Surrogate-model predictions

{"formula": "ferroelectric orthorhombic hafnium oxide", "case": "Mg–W defect pair (Mg_Hf–W_Hf)", "xc": "ML-predicted HSE06", "remark": "shallow levels aren't counted", "ε(-8/-6) − Ev [eV]": 5.98}
{"formula": "β-Si3N4", "sg": "P63/m", "case": "interstitial N next to interstitial O", "xc": "surrogate HSE06", "binding energy (Fermi level in the middle of the gap, positive if bound) [eV]": 1.22}
{"formula": "wurtzite gallium nitride", "case": "complex of a S-on-N substitution and vanadium in an interstitial position", "xc": "ML-predicted HSE06", "binding energy (S_N• + vanadiumᵢ× -> (S_N-vanadiumᵢ)•, positive if bound) [eV]": 0.13}
{"formula": "4H-silicon carbide", "case": "Al–Y defect pair (Al_C–Y_C)", "xc": "estimated HSE06", "remark": "shallow levels aren't counted", "ε(-1/0) − Ev [eV]": 1.98}
{"formula": "hexagonal La2O3", "sg": "P-3m1", "case": "Be on La's site next to C on La's site", "xc": "surrogate HSE06", "remark": "shallow levels aren't counted", "ε(+3/+4) − Ev [eV]": 0.34}
{"formula": "scandium oxide (Sc₂O₃)", "sg": "Ia3̄, No. 206", "case": "Sc-vacancy-assisted migration of Sc-site Fe, bixbyite, q=+2", "xc": "ML-estimated r2SCAN", "migration barrier [eV]": 2.96}
{"formula": "bixbyite indium oxide", "sg": "Ia3̄, No. 206", "case": "Hf–La defect pair (Hf_In–La_In)", "xc": "ML-HSE06", "remark": "shallow levels aren't counted", "ε(+1/+2) − Ev [eV]": 0.12}
{"formula": "2H-tungsten diselenide", "sg": "P6₃/mmc, No. 194", "case": "Li–Ta defect pair (Li_W–Ta_W)", "xc": "ML-predicted HSE06", "binding energy (Li_W• + Ta_W′ -> (Li_W-Ta_W)×, positive if bound) [eV]": 0.76}
{"formula": "carbon (C)", "sg": "Fd3̄m, No. 227", "case": "C-vacancy-assisted migration of C-site Ni, diamond-cubic, q=0", "xc": "ML-r2SCAN", "migration barrier [eV]": 7.78}
{"formula": "zinc blende gallium arsenide", "sg": "F4̄3m, No. 216", "case": "Ta–Be defect pair (Ta_Ga–Beᵢ)", "xc": "ML-estimated HSE06", "binding energy (Ta_Ga× + Beᵢ•• -> (Ta_Ga-Beᵢ)••, positive if bound) [eV]": 0.5}
{"formula": "zinc blende gallium phosphide", "sg": "F4̄3m, No. 216", "case": "S–Ta defect pair (S_P–Ta_Ga)", "xc": "ML-predicted HSE06", "binding energy (S_P• + Ta_Ga× -> (S_P-Ta_Ga)•, positive if bound) [eV]": 0.41}
{"formula": "zircon-type hafnium silicate", "case": "Mg–Si defect pair (Mg_Hf–Si_Hf)", "xc": "surrogate HSE06", "binding energy (Fermi level in the middle of the gap, positive if bound) [eV]": 0.35}
{"formula": "HZO (HfZrO₄)", "sg": "Pc, No. 7", "case": "F–Ge defect pair (F_O–Ge_Zr), ordered mixed crystal", "xc": "surrogate HSE06", "binding energy (F_O• + Ge_Zr′′ -> (F_O-Ge_Zr)′, positive if bound) [eV]": 0.72}
{"formula": "diamond cubic Si", "sg": "Fd-3m", "case": "Mo on Si's site next to interstitial Co", "xc": "ML-HSE06", "binding energy (Mo_Si× + Coᵢ× -> (Mo_Si-Coᵢ)×, positive if bound) [eV]": 0.51}
{"formula": "cadmium telluride (CdTe)", "sg": "F4̄3m, No. 216", "case": "Br interstitial migration, zinc-blende, q=-1", "xc": "surrogate r2SCAN", "migration barrier [eV]": 0.85}
{"formula": "TiO2", "sg": "I41/amd", "case": "I migration by the interstitial mechanism, anatase, charge +1", "xc": "surrogate r2SCAN", "migration barrier [eV]": 1.08}